Calculated results with some random noise added

{"compound": "β-Si3N4", "system": "Al on Si's site next to interstitial H", "method": "approximate HSE06", "energy released by the reaction Al_Si(-1) + H_i(+1) → Al_Si–H_i(0) [eV]": 0.92}
{"compound": "rutile TiO2", "system": "Ga on Ti's site next to interstitial H", "method": "approximate HSE06", "remark": "sensitive to the host's soft mode", "binding energy associated with Ga_Ti(-1) + H_i(+1) → Ga_Ti–H_i(0) [eV]": -0.08}
{"compound": "bixbyite Sc2O3", "system": "Sb atom at an interstitial site in charge state +5", "method": "approximate r2SCAN", "remark": "r2SCAN's barrier changed by +0.54 eV from the smaller supercell to the larger, so it may not be converged in the cell's size", "migration barrier (in all three dimensions) [eV]": 3.33}
{"compound": "zinc-blende SiGe", "system": "complex of Sn on the Ge site and an O interstitial, an ordered alloy", "method": "approximate HSE06", "remark": "Sn_Ge–O_i(0) can rearrange into a lower defect; Sn_Ge(0) can rearrange into a lower defect", "binding energy with the Fermi level at the valence band's top [eV]": -0.55}
{"compound": "wurtzite GaN", "system": "nearest-neighbor pair of phosphorus at a nitrogen site and a Ca_Ga substitution", "method": "approximate HSE06", "remark": "Ca_Ga–P_N can rearrange into a lower defect", "binding energy with pair and constituents neutral [eV]": -0.05}
{"compound": "In0.5Ga0.5As, with In and Ga in alternate (001) planes (the real alloy is mostly random)", "system": "nearest-neighbour pair of a single Sn atom replacing In and one Si atom in place of a host In atom", "method": "approximate HSE06", "pair binding energy for a Fermi level at the valence band's top [eV]": -0.37}
{"compound": "InGaZnO4", "space_group": "P2/m", "system": "complex of Zn occupying one Ga site and substitutional N on the O site at nearest-neighbour separation, an ordered alloy", "method": "approximate HSE06", "location of ε(-1/-2) above the valence band edge [eV]": 2.04}
{"compound": "monoclinic HfO2", "space_group": "P21/c", "system": "H_i-O_i complex", "method": "approximate HSE06", "binding energy, neutral complex from neutral partners [eV]": 2.97}
{"compound": "InP", "system": "Ru_int, q = +1, zinc-blende, unpaired electrons: 3", "method": "approximate HSE06", "remark": "The search reached its limit of time before it had tried every likely hop, so a lower path is likelier than usual", "migration barrier (in all three dimensions) [eV]": 0.47}
{"compound": "alpha-quartz SiO2", "space_group": "P3221", "system": "complex of the C-on-O substitution and Sn occupying one Si site at nearest-neighbour separation", "method": "approximate HSE06", "remark": "C_O–Sn_Si(+2) may not be converged; the host may rearrange around C_O–Sn_Si(+2)", "complex binding energy, C_O(+2) + Sn_Si(0) → C_O–Sn_Si(+2) [eV]": 2.72}
{"compound": "wurtzite AlN", "system": "Ga-on-Al substitution as a nearest neighbour of a vacancy left by a missing N atom", "method": "approximate HSE06", "pair binding energy (Ga_Al(0) + v_N(-1) → Ga_Al–v_N(-1)) [eV]": 1.21}
{"compound": "HfZrO4", "space_group": "Pc", "system": "Sr_Hf-V_O complex, an ordered alloy", "method": "approximate HSE06", "ε(0/-1) referenced to the valence band edge [eV]": 4.42}
{"compound": "zircon, ZrSiO4", "system": "N on O's site next to N on O's site", "method": "approximate HSE06", "binding energy (attraction positive) for N_O(0) + N_O(+1) → N_O–N_O(+1) [eV]": 2.12}
{"compound": "Al2O3", "system": "interstitial Ta in charge state +2, corundum, unpaired electrons: 1", "method": "approximate HSE06", "migration energy (along [0 0 1]) [eV]": 2.64}
{"compound": "tetragonal SrTiO3", "system": "fluorine in place of one oxygen atom next to a vacancy on the oxygen site", "method": "approximate HSE06", "remark": "sensitive to the host's soft mode; the perfect host can distort, which the reference lacks", "binding energy for all-neutral constituents [eV]": 0.1}
{"compound": "4H-SiC", "system": "one Mg atom in place of a host Si atom with Al on the Si sublattice as its nearest neighbour", "method": "approximate HSE06", "E_C − ε(-2/-3) [eV]": 1.51}
{"compound": "rhombohedral perovskite LaAlO3", "system": "Ca_La-Hf_Al complex", "method": "approximate HSE06", "transition level for +1/0 relative to the VBM [eV]": 0.08}
{"compound": "beta-Ga2O3", "space_group": "C2/m", "system": "first-neighbour pair formed by Fe substituting for Ga and Sn on the Ga sublattice", "method": "approximate HSE06", "binding energy (positive if they attract) (Fe_Ga(0) + Sn_Ga(+1) → Fe_Ga–Sn_Ga(+1)) [eV]": -0.37}
{"compound": "silicon", "system": "nearest-neighbour configuration of a single Al atom replacing Si and the Te-on-Si substitution", "method": "approximate HSE06", "+1/0 level relative to the VBM [eV]": 0.83}
{"compound": "Y2O3", "space_group": "Ia-3", "system": "interstitially diffusing Zn, q = 0, bixbyite", "method": "approximate HSE06", "remark": "In r2SCAN a form with the displaced host atom further from the guest, or the host further rearranged, lies up to 0.4 eV below the lowest compact form", "diffusion barrier (in all three dimensions) [eV]": 0.23}
{"compound": "diamond", "system": "As on C's site next to S on C's site", "method": "approximate HSE06", "remark": "As_C–S_C(-1) has rearranged away from the named sites; the host may rearrange around As_C–S_C(-1)", "binding energy (positive if they attract) (As_C(0) + S_C(-1) → As_C–S_C(-1)) [eV]": 4.94}
{"compound": "litharge-type SnO", "system": "nearest-neighbour configuration of Ga at a site normally held by Sn and the N-on-O substitution", "method": "approximate HSE06", "pair binding energy at total charge 0 [eV]": 0.72}
{"compound": "Y3Al5O12", "system": "interstitial Fe atoms in charge state +3, garnet, unpaired electrons: 5", "method": "approximate r2SCAN", "migration barrier (in all three dimensions) [eV]": 1.3}
{"compound": "GaAs", "space_group": "F-43m", "system": "+2 state of S_As + V_As complex, zinc-blende", "method": "approximate HSE06", "remark": "The guest and the vacancy have formal charges of one sign, so they may repel, and be kept together only by the definition", "diffusion barrier (in all three dimensions) [eV]": 1.88}
{"compound": "zincite (ZnO)", "system": "Ga_Zn-Ga_Zn complex", "method": "approximate HSE06", "energy released by the reaction Ga_Zn(+1) + Ga_Zn(+1) → Ga_Zn–Ga_Zn(+2) [eV]": -0.7}
{"compound": "TaC", "system": "In_Ta–V_Ta complex, rock-salt", "method": "approximate r2SCAN", "kinetic barrier to long-range diffusion (in all three dimensions) [eV]": 4.91}
{"compound": "BN", "system": "Fe_B bound to a nearest-neighbour B vacancy in the -3 charge state, zinc-blende, unpaired electrons: 1", "method": "approximate r2SCAN", "activation energy for migration (in all three dimensions) [eV]": 4.53}
{"compound": "monoclinic ZrO2", "system": "Al on the Zr sublattice with the Sr_Zr substitutional defect as its nearest neighbour", "method": "approximate HSE06", "remark": "the host may rearrange around Al_Zr–Sr_Zr(0); the host may rearrange around Sr_Zr(0)", "binding energy (attraction positive) for Al_Zr(0) + Sr_Zr(0) → Al_Zr–Sr_Zr(0) [eV]": 1.36}
{"compound": "WSe2", "space_group": "P63/mmc", "system": "O migration by the interstitial mechanism, bulk 2H, charge 0", "method": "approximate r2SCAN", "migration enthalpy (within the (0 0 1) plane) [eV]": 2.41}
{"compound": "zinc-blende GaP", "space_group": "F-43m", "system": "1NN complex of an empty Ga lattice site with a single N atom replacing P", "method": "approximate HSE06", "remark": "N_P–v_Ga can rearrange into a lower defect; v_Ga can rearrange into a lower defect", "defect-pair binding energy for N_P(0) + v_Ga(-1) → N_P–v_Ga(-1) [eV]": 0.85}
{"compound": "hafnon (HfSiO4)", "system": "N on O's site", "method": "approximate HSE06", "transition level above valence band (0/-1) [eV]": 2.34}
{"compound": "AlAs", "system": "mobile interstitial Ar in the 0 charge state, zinc-blende", "method": "approximate r2SCAN", "activation energy for migration (in all three dimensions) [eV]": 1.2}